Estimated by a model fitted to DFT

compound  symmetry  case  method  remark  result
zinc-blende GaAs  -  nearest-neighbor pair of a nitrogen atom at an interstitial site and zinc in place of one gallium atom  surrogate HSE06  -  binding energy (attraction positive) for Zn_Ga(-1) + N_i(0) → Zn_Ga–N_i(-1) 0.19 eV
monoclinic HfO2  -  Ni on Hf's site next to interstitial Li  ML-estimated HSE06  shallow levels aren't counted  position of the +2/+1 level above the VBM 0.25 eV
bixbyite In2O3  -  Mn substituting for In paired with a Cl interstitial  estimated HSE06  -  binding energy (positive if they attract) (Mn_In(+1) + Cl_i(+1) → Mn_In–Cl_i(+2)) -0.08 eV
α-Al2O3  R-3c  Sn occupying one Al site adjacent to the Ge-on-Al substitution  ML-predicted HSE06  shallow levels aren't counted  -2/-4 level relative to the VBM 7.93 eV
hexagonal GaN  -  Nb on the Ga site beside La on the Ga site  ML-predicted HSE06  shallow levels aren't counted  transition level above valence band (+2/+1) 2.14 eV
α-quartz GeO2  P3121  Be-on-Ge substitution paired with C at an interstitial site at nearest-neighbour distance  ML-HSE06  -  binding energy (positive if they attract) (Be_Ge(0) + C_i(+2) → Be_Ge–C_i(+2)) 2.98 eV
4H-SiC  P63mc  S_C substitutional defect adjacent to a single Cr interstitial  ML-predicted HSE06  -  complex binding energy with E_F at mid-gap -0.61 eV
beta-Ga2O3  -  first-neighbour pair formed by Fe at an interstitial site and substitutional Mg on the Ga site  surrogate HSE06  -  binding energy evaluated at the conduction band's bottom 0.25 eV
monoclinic ZrO2  -  P_O-Sc_Zr pair  estimated HSE06  -  binding energy (positive if they attract) (P_O(+3) + Sc_Zr(-1) → P_O–Sc_Zr(+2)) 1.26 eV
silicon  -  substitutional N on the Si sublattice diffusing with a Si vacancy [+1]  estimated r2SCAN  -  energy barrier for diffusion (excluding formation) 2.18 eV
HfSiO4  I41/amd  F_O-Zr_Si pair  ML-predicted HSE06  shallow levels aren't counted  transition level above valence band (+2/+1) 0.03 eV
bixbyite Y2O3  -  Fe_i defect directly beside Al on the Y sublattice  estimated HSE06  -  binding energy associated with Al_Y(0) + Fe_i(0) → Al_Y–Fe_i(0) 0.62 eV